triclinic Ag8 Ba3 Sn10 Sr1 (P-1) by ML-r²SCAN -> plasma energy 3.05 eV
Sc4MnZn3 (P4/mmm) by ML-r²SCAN -> plasma energy 3.79 eV